crystal & symmetry & system & method & remark & acceptor ionization energy (0/−) [eV] \\
\hline
TiZrO₄ & Cmmm & Ti self-interstitial (Tiᵢ) & ML-r2SCAN with HSE06 band edges & further charges may be stable & 3.54 \\